The numbers that follow are not calculations or measurements: all are machine-learned estimates of what the specified method would give. Some random noise has been added.

Within surrogate r2SCAN, the interface segregation energy (lowest-energy interface site minus semiconductor bulk site) for an interface between alpha-FeSi2 and Ge(001) containing an extra vanadium atom between lattice sites (remark: an idealized interface) comes to about -3.9 eV.
The entry for interstitial Cr sitting between the Be5Au film and the Si(001) surface (remark: an idealized interface) records the surrogate r2SCAN interface segregation energy as -0.82 eV.
Based on surrogate r2SCAN, the segregation energy (best interface site versus semiconductor bulk, negative values favour pile-up) for RhGe on Si(001) with substitutional N at the interface (remark: an idealized interface) is estimated at -2.3 eV.
Going by surrogate r2SCAN, the best-site segregation energy for Sn on a host lattice site at the junction of HfGe and SiGe(001) (remark: an idealized interface) should be 0.29 eV.
As for interstitial N at the junction of Be (hcp) and Si(110) (remark: an idealized interface), the interface segregation energy (lowest-energy interface site minus semiconductor bulk site) with surrogate r2SCAN comes out at about -2.33 eV.
Going by surrogate r2SCAN, the interface segregation energy (lowest-energy interface site minus semiconductor bulk site) for the Sc_i defect at the junction of Pt2Ge and Ge(001) (remark: an idealized interface) should be -2.4 eV.
The predicted bulk-to-interface segregation energy for one Sn atom in place of a host Ge atom at the Hf2Ni/Ge(001) interface (remark: an idealized interface), using surrogate r2SCAN, is -0.32 eV.
The solute segregation energy (energy with the dopant at its preferred interface site less that with it in the semiconductor) obtained with surrogate r2SCAN for Bi occupying one Si site in the interfacial region of amorphous HfTiO4/Si(001) (remark: an idealized interface; a learned potential made the glass) is about -0.4 eV.
For a system consisting of the Pd5In3 (relaxed from COD 1539292)/Si(111) interface with Te on the Si sublattice (remark: an idealized interface), the surrogate r2SCAN segregation energy per dopant atom is -1.32 eV.
Based on surrogate r2SCAN, the interface segregation energy (referenced to the dopant inside the semiconductor, negative if the best interface site attracts it) for the vanadium interstitial at the boundary between Si(001) and a film of HfZn2 (remark: an idealized interface) is estimated at -2.2 eV.
